Surrogate-model predictions

We ran ML-HSE06 on the S_O substitutional defect adjacent to an interstitial Be atom in α-quartz SiO2 (P3221) (remark: shallow levels aren't counted) and found that its +2/0 level relative to the VBM is 4.79 eV.
When a complex of boron substituting for hafnium and substitutional iron on the zirconium sublattice in HfZrO4 (Pc) (an ordered alloy) is calculated with surrogate HSE06 (remark: shallow levels aren't counted), the 0/-1 level relative to the VBM is 1.24 eV.
When P on the O sublattice directly beside interstitial Cu in baddeleyite-type HfO2 is calculated with estimated HSE06 (remark: shallow levels aren't counted), the ε(+4/+1) referenced to the valence band edge is 2.01 eV.
When the Mg_Ga substitutional defect paired with an empty Ga lattice site at nearest-neighbour distance in wurtzite GaN is calculated with ML-predicted HSE06 (remark: shallow levels aren't counted), the transition level above valence band (+1/0) is 0.59 eV.
We ran ML-HSE06 on Ti substituting for Al directly beside the Cd_Al substitutional defect in θ-Al2O3 (remark: shallow levels aren't counted) and found that its 0/-1 ionization level above the VBM is 4.25 eV.
We ran ML-HSE06 on Y on Al's site next to interstitial Cl in 2H-AlN (remark: shallow levels aren't counted) and found that its ε(0/-1) referenced to the valence band edge is 3.17 eV.
When a complex of substitutional Mg on the Zr site and a single Sn atom replacing Zr at nearest-neighbour separation in monoclinic ZrO2 is calculated with ML-estimated HSE06 (remark: shallow levels aren't counted), the E(+1/0) − E_VBM is 0.67 eV.